a-Ge0.08Sb0.17Se0.71S0.04 | ML-r2SCAN (remark: a learned potential made the glass) | total dielectric constant (electronic + ionic): 14
InAs1−xSbx (x = 0.1875)/InAs0.125P0.5625Sb0.3125 heterostructure, coherently strained to (001)-oriented GaSb | ML-HSE06 + SOC (remark: this method failed a lab check) | conduction band discontinuity ΔEc (positive if higher in InAs0.125P0.5625Sb0.3125): 0.3 eV
CsKZnGaF9 [I-4] | ML-r2SCAN | hole mass: 17 mₑ
LuGa2Co6Ge6 [I4/mmm] | ML-r2SCAN | bulk elastic modulus: 154 GPa
4H-SiC covered by Ta0.7Ga0.3O2.2 | ML-r2SCAN with hybrid band edges (remark: a learned potential made the glass; this method failed a lab check) | CBO (Ta0.7Ga0.3O2.2 relative to 4H-SiC): 0.5 eV
a-Ge–Te–Se (40 at.% Ge, 40 at.% Te and 20 at.% Se) | ML-r2SCAN+D3 (remark: a learned potential made the glass) | predicted band gap (tail states excluded): 1.0 eV
a-SiTiYOxNy (Si:Ti:Y = 54:38:8, O:N = 81:19) | ML-r2SCAN (remark: a learned potential made the glass) | formation energy: -2.6 eV atom⁻¹
K2OsBr5Cl [C2] | ML-r2SCAN+U+rVV10 | electron effective mass m*: 7 mₑ
V3O6(AsO4) [P-4m2] | ML-r2SCAN+rVV10 | electron effective mass m*: 4 mₑ
Cs2NaScH6 [Fm-3m] | ML-r2SCAN | modulus of elasticity in shear: 15 GPa
amorphous Si29Se52Te19 | ML-r2SCAN+D3 (remark: a learned potential made the glass) | predicted band gap (tail states excluded): 1.9 eV
a-Nb0.73Ti0.27O2.365 | ML-r2SCAN+rVV10 (remark: a learned potential made the glass) | mass per unit volume: 4.2 g/cm3
HgGa2SeS3 [P1] | ML-HSE06 | high-frequency dielectric constant ε∞: 6.1
Nb6FeP2 [P-62m], (10-10) surface | ML-r2SCAN | OOH adsorption energy (r2SCAN): 1.5 eV
CaHCl [P4/nmm] | ML-r2SCAN (remark: without LO-TO splitting) | maximum zone-center phonon frequency (no LO-TO splitting): 1043 1/cm
SrSe [Cmcm] | ML-r2SCAN+rVV10 | hole mass: 0.7 mₑ
Ag2Ga2TeSe3 [C2], Si(Ga) center | ML-HSE06 (remark: further charges may be stable) | charge-state transition level (+/0) referenced to the VBM: 1.4 eV
K3Li3P2 [R-3m] | ML-r2SCAN | average LTC at 300 K excluding isotope scattering, from r2SCAN Boltzmann transport calculations: 1.5 W/m-K
TaRh3/AlAs(001) interface | ML-r2SCAN with HSE06 band edges (remark: this method failed a lab check) | electron injection barrier: 0.9 eV
Ni3PdZn6 [R-3m], (01-12) surface | ML-r2SCAN | workfunction: 4.5 eV
SrAg2Ge2 [I4/mmm] | ML-r2SCAN | heat of formation: -0.4 eV atom⁻¹
Pu5Se6 [C2/m] | ML-r2SCAN, quasi-harmonic to first order | mean linear thermal expansion coefficient at 300 K from r2SCAN: 13 10⁻⁶/K
Sr2SnO4 [P-62m] | ML-HSE06 | predicted bandgap: 4.2 eV
KMg2AlTe4 [I-42m] | ML-r2SCAN+rVV10 | bulk elastic modulus: 28 GPa
1L Sb2Te3 in contact with TaN(100) | ML-r2SCAN+rVV10 with HSE06 band edges (remark: this method failed a lab check) | electron injection barrier: -0.4 eV
Y3ScO6 [R-3], (10-10) surface, from the bulk band edges | ML-r2SCAN | ionisation energy: 5.4 eV
tetragonal MgF2(100) grown on rhombohedral Ba3As2O8(01-12) | ML-r2SCAN+rVV10 with HSE06 band edges | valence band discontinuity ΔEv (positive if higher in MgF2): -3.0 eV
MgSe/InxGa1−xSb (x = 0.375) heterostructure, coherently strained to (001)-oriented InAs | ML-HSE06 + SOC (remark: this method failed a lab check) | conduction band discontinuity ΔEc (positive if higher in In0.375Ga0.625Sb): -0.4 eV
In0.25Ga0.75As0.6875Sb0.3125/AlAs0.5625Sb0.4375 on GaAs0.625Sb0.375(110) | ML-HSE06 + SOC (remark: this method failed a lab check) | valence band discontinuity ΔEv (positive if higher in In0.25Ga0.75As0.6875Sb0.3125): 0.4 eV
YIn2CrS6 [R3] | ML-r2SCAN | electron effective mass m*: 2.1 mₑ
Rb2Mn5Tl3Hg4Te6 [P21], T = 300 K | ML-r2SCAN+rVV10 | lattice thermal conductivity κ_pure of isotopically pure material: 0.26 W/m-K
KH [Fm-3m], H vacancy | ML-DD-RSH-CAM (remark: further charges may be stable) | charge-state transition level (+/0) referenced to the VBM: 4.2 eV